Approximate values: calculated results with some random noise added.

The segregation energy per point defect for a (20-23) GB in ruthenium decorated with C in void 2, S in void 3 and another S in place of the tightly packed Ru atom, according to approximate r2SCAN (Ansatz, relaxing), is -1.3 eV.
When a Σ19 grain boundary on the (331) plane of iridium with phosphorus in interstitial hole 1 is treated with approximate LDA (VASP, on a learned potential's structure), the segregation energy per point defect is about -2.0 eV.
The segregation energy per point defect obtained with approximate r2SCAN meta-GGA for the S-doped Mo Σ27(552) grain boundary (compact substitutional site) is about -2.50 eV.
The table lists the approximate r2SCAN (Ansatz, on a learned potential's structure, mesh ang: 32) segregation energy per point defect for a (10-14) grain boundary in Ru with its roomy atom taken out and its tight atom taken out as about -2.0 eV.
[approximate r2SCAN (Ansatz, relaxing)] The segregation energy per point defect for the Ru (20-21) grain boundary with O at interstitial site 2 is about -0.75 eV.
Note that the approximate r2SCAN meta-GGA segregation energy per point defect for a Σ13(320) grain boundary in Mo, second form, with C in hole 1 and C in hole 2 and H in hole 3 is -1.9 eV.
This section concerns a Σ9(114) grain boundary in Co (structure 2) with F at interstitial sites 1 and 3, whose segregation energy per point defect in approximate r2SCAN meta-GGA is about -1.8 eV.
The table lists the approximate r2SCAN meta-GGA segregation energy per point defect for a Σ9(221) grain boundary in Mo with O at interstitial site 1 as -2.36 eV.
Within approximate r2SCAN (VASP, on a learned potential's structure, mesh ang: 32), the segregation energy per point defect for a Σ17(223) grain boundary in Ir with C in hole 3 and N for its roomy atom and P for its tight atom comes to about -0.90 eV.
The entry for a Σ5(310) grain boundary in Ir with Cl for its roomy atom records the approximate r2SCAN (Ansatz, on a learned potential's structure, mesh ang: 24, spin orbit: True) segregation energy per point defect as about -2.49 eV.
If you need the segregation energy per point defect for a Σ5(210) copper grain boundary with carbon segregated to interstitial site 1 in a 2-fold supercell, approximate r2SCAN (VASP, on a learned potential's structure, coarse mesh) gives about -0.62 eV.
In this work, the segregation energy per point defect for Cu Σ11(113) with C_i at GB site 1, C_Cu at the loose site and S_Cu at the tight site (cell ×5) at the approximate r2SCAN meta-GGA level is -0.7 eV.
